Estimates for ideal, clean interfaces

Pmn21 WTe2(001) on I41/amd WB(112) | ML-predicted r2SCAN+rVV10 | separation work 0.97 J/m^2
cubic LaPt2(110) on a hexagonal Hf(0001) substrate | ML-predicted r2SCAN+rVV10 | separation work 4.18 J/m^2
monoclinic HfS3(001) on a cubic pyrochlore Ca2Ta2O7(110) substrate | ML-predicted r2SCAN+rVV10 | separation work 0.3 J/m^2
cubic ScPt(110) on a tetragonal PdHg(101) substrate | ML-predicted r2SCAN+rVV10 | separation work 2.36 J/m^2
413 MAX phase AlTi4N3(0001) on a cubic PrB6(111) substrate | ML-predicted r2SCAN+rVV10 | separation work 4.05 J/m^2
rhombohedral CuRhO2(01-12) on a half-Heusler LiAlSi(100) substrate | ML-predicted r2SCAN+rVV10 | separation work 2.71 J/m^2
face-centered cubic Al(110) on a cubic VN(100) substrate | ML-predicted r2SCAN+rVV10 | separation work 1.3 J/m^2
tetragonal MnPd(001) on a cubic GeTe(100) substrate | ML-predicted r2SCAN+rVV10 (remark: this method failed a lab check: work of separation) | separation work 2.42 J/m^2
hexagonal LiPd(0001) on a rhombohedral SnSb2Te4(0001) substrate | ML-predicted r2SCAN+rVV10 (remark: this method failed a lab check: work of separation) | separation work 1.47 J/m^2
Pna21 BiInO3(100) on Cmcm CaPtO3(010) | ML-predicted r2SCAN+rVV10 | separation work 1.55 J/m^2
hexagonal WB2(10-12) on a hexagonal Ti(0001) substrate | ML-predicted r2SCAN+rVV10 | separation work 6.02 J/m^2
cubic MgSe(100) on a B1 NaH(100) substrate | ML-predicted r2SCAN+rVV10 | separation work 0.37 J/m^2
Mo(110) on Ni2Si(101) (Co2Si structure) | ML-predicted r2SCAN+rVV10 (remark: this method has passed no lab check, and failed one on pairs that react) | ideal work of separation (W_sep) 4.64 J/m^2
interface between Sc(0001) and WO3(001) | ML-predicted r2SCAN+rVV10 (remark: this method failed a lab check: a work of adhesion's change between two substrates) | ideal work of separation (W_sep) 4.02 J/m^2
face-centered cubic Pd(111) on a hexagonal Pd2Ge(11-21) substrate | ML-predicted r2SCAN+rVV10 | separation work 3.55 J/m^2
hexagonal BeO(10-10) on a tetragonal K2MgH4(001) substrate | ML-predicted r2SCAN+rVV10 | separation work 0.32 J/m^2
tetragonal MgF2(110) on a cubic FeSi(100) substrate | ML-predicted r2SCAN+rVV10 | separation work 0.71 J/m^2
hexagonal Ti(10-11) on a tetragonal BaMoO4(001) substrate | ML-predicted r2SCAN+rVV10 (remark: this method failed a lab check: work of separation) | separation work 2.47 J/m^2
P63/mmc Ti(10-10) on R-3m SrZrN2(10-14) | ML-predicted r2SCAN+rVV10 (remark: this method failed a lab check: work of separation) | separation work 2.57 J/m^2
tetragonal Hf3Ge2(100) on a cubic Ar(100) substrate | ML-predicted r2SCAN+rVV10 (remark: this method failed a lab check: work of separation) | separation work 0.2 J/m^2
orthorhombic NiSi(001) on a tetragonal CaO2(001) substrate | ML-predicted r2SCAN+rVV10 (remark: this method failed a lab check: work of separation) | separation work 5.17 J/m^2
hexagonal SrPd5(0001) on a cubic ZnS(110) substrate | ML-predicted r2SCAN+rVV10 (remark: this method failed a lab check: work of separation) | separation work 1.5 J/m^2
Fm-3m Pt(111) on Immm Rb2PtS2(001) | ML-predicted r2SCAN+rVV10 (remark: this method failed a lab check: work of separation) | separation work 0.74 J/m^2
interface between Al(001) and NbB(010) | ML-predicted r2SCAN+rVV10 (remark: this method has passed no lab check, and failed one on pairs that react) | ideal work of separation (W_sep) 3.47 J/m^2